ML estimates for possibly hypothetical materials.

When amorphous 76.9SiO₂-13.2ZnO-6P₂O₅-3.8B₂O₃ (mol%) is calculated with ML-r2SCAN with HSE06's shift (remark: a learned potential made the glass; this method failed a lab check), the predicted Tauc band gap is 6.08 eV.

When amorphous Bi66K23Mg11 oxide is calculated with ML-r2SCAN with HSE06's shift (remark: a learned potential made the glass; this method failed a lab check), the predicted Tauc band gap is 2.98 eV.

We ran ML-r2SCAN with HSE06's shift on amorphous Cr56Hf31Mg13 oxide (remark: a learned potential made the glass; this method failed a lab check) and found that its predicted Tauc band gap is 3.86 eV.

We ran ML-r2SCAN with HSE06's shift on amorphous 94SiO₂-6HfO₂ (mol%) (remark: a learned potential made the glass; this method failed a lab check) and found that its predicted Tauc band gap is 6.98 eV.

When amorphous Si₀.₆₁Y₀.₂₈Al₀.₁₁O₀.₅₈₈N₀.₈₁₂ is calculated with ML-r2SCAN with HSE06's shift (remark: a learned potential made the glass; this method failed a lab check), the predicted Tauc band gap is 4.43 eV.

When amorphous Sb₃₆Ge₂₀Te₄₄ is calculated with ML-r2SCAN with HSE06's shift (remark: a learned potential made the glass; this method failed a lab check), the predicted Tauc band gap is 0.41 eV.

When amorphous 49ZrO₂-39HfO₂-12SiO₂ (mol%) is calculated with ML-r2SCAN with HSE06's shift (remark: a learned potential made the glass; this method failed a lab check), the predicted Tauc band gap is 5.28 eV.

We ran ML-r2SCAN with HSE06's shift on amorphous As₂₇Ge₃₆S₂₀Se₁₇ (remark: a learned potential made the glass; this method failed a lab check) and found that its predicted Tauc band gap is 0.97 eV.

We ran ML-r2SCAN with HSE06's shift on amorphous Ge₂₈Sn₂₆Te₄₆ (remark: a learned potential made the glass; this method failed a lab check) and found that its predicted Tauc band gap is 0.35 eV.

When amorphous Si₂₁Ge₃₉Te₄₀ is calculated with ML-r2SCAN with HSE06's shift (remark: a learned potential made the glass; this method failed a lab check), the predicted Tauc band gap is 0.58 eV.

When amorphous Sb₁₇Hf₂₈Se₅₅ is calculated with ML-r2SCAN with HSE06's shift (remark: a learned potential made the glass; this method failed a lab check), the predicted Tauc band gap is 1.74 eV.

We ran ML-r2SCAN with HSE06's shift on amorphous B oxynitride with 38% N (remark: a learned potential made the glass; this method failed a lab check) and found that its predicted Tauc band gap is 5.36 eV.

We ran ML-r2SCAN with HSE06's shift on amorphous As₂₆Se₄₄S₃₀ (remark: a learned potential made the glass; this method failed a lab check) and found that its predicted Tauc band gap is 1.72 eV.

We ran ML-r2SCAN with HSE06's shift on amorphous Ag₁₇P₁₁Ge₈Se₆₄ (remark: a learned potential made the glass; this method failed a lab check) and found that its predicted Tauc band gap is 1.12 eV.

We ran ML-r2SCAN with HSE06's shift on amorphous Sb4Ge10Se86 (remark: a learned potential made the glass; this method failed a lab check) and found that its predicted Tauc band gap is 1.53 eV.

We ran ML-r2SCAN with HSE06's shift on amorphous Hf₂₁Te₇₉ (remark: a learned potential made the glass; this method failed a lab check) and found that its predicted Tauc band gap is 0.96 eV.

When amorphous 55SiO₂-45MgO (mol%) is calculated with ML-r2SCAN with HSE06's shift (remark: a learned potential made the glass; this method failed a lab check), the predicted Tauc band gap is 5.96 eV.

We ran ML-r2SCAN with HSE06's shift on amorphous Ge₃₀Si₅₀Se₂₀ (remark: a learned potential made the glass; this method failed a lab check) and found that its predicted Tauc band gap is 1.03 eV.

When amorphous Ge₃₈As₁₆Se₄₆ is calculated with ML-r2SCAN with HSE06's shift (remark: a learned potential made the glass; this method failed a lab check), the predicted Tauc band gap is 1.02 eV.

We ran ML-r2SCAN with HSE06's shift on amorphous Ge63Zn31Ti6 oxide (remark: a learned potential made the glass; this method failed a lab check) and found that its predicted Tauc band gap is 3.89 eV.

When amorphous 66SiO₂-34ZrO₂ (mol%) is calculated with ML-r2SCAN with HSE06's shift (remark: a learned potential made the glass; this method failed a lab check), the predicted Tauc band gap is 5.81 eV.

When amorphous Ti31Zr26Sr22La21 oxide is calculated with ML-r2SCAN with HSE06's shift (remark: a learned potential made the glass; this method failed a lab check), the predicted Tauc band gap is 4.64 eV.

We ran ML-r2SCAN with HSE06's shift on amorphous As57La24Al19 oxide (remark: a learned potential made the glass; this method failed a lab check) and found that its predicted Tauc band gap is 5.14 eV.

When amorphous As8Te73Sb19 is calculated with ML-r2SCAN with HSE06's shift (remark: a learned potential made the glass; this method failed a lab check), the predicted Tauc band gap is 0.50 eV.

We ran ML-r2SCAN with HSE06's shift on amorphous Zr71Te20Nb5Sc4 oxide (remark: a learned potential made the glass; this method failed a lab check) and found that its predicted Tauc band gap is 4.19 eV.

We ran ML-r2SCAN with HSE06's shift on amorphous 47ZrO₂-47TiO₂-6SiO₂ (mol%) (remark: a learned potential made the glass; this method failed a lab check) and found that its predicted Tauc band gap is 4.26 eV.

When amorphous Al50Ca31P19 oxide is calculated with ML-r2SCAN with HSE06's shift (remark: a learned potential made the glass; this method failed a lab check), the predicted Tauc band gap is 6.15 eV.

We ran ML-r2SCAN with HSE06's shift on amorphous Co75Ge25 oxide (remark: a learned potential made the glass; this method failed a lab check) and found that its predicted Tauc band gap is 3.89 eV.

We ran ML-r2SCAN with HSE06's shift on amorphous Ti78Ta12Ge10 oxide (remark: a learned potential made the glass; this method failed a lab check) and found that its predicted Tauc band gap is 4.10 eV.

When amorphous 92HfO₂-8BaO (mol%) is calculated with ML-r2SCAN with HSE06's shift (remark: a learned potential made the glass; this method failed a lab check), the predicted Tauc band gap is 5.50 eV.

We ran ML-r2SCAN with HSE06's shift on amorphous Hf67Ta20Nb13 oxide (remark: a learned potential made the glass; this method failed a lab check) and found that its predicted Tauc band gap is 4.50 eV.

When amorphous Si81Ti19 oxynitride with 20% N is calculated with ML-r2SCAN with HSE06's shift (remark: a learned potential made the glass; this method failed a lab check), the predicted Tauc band gap is 3.93 eV.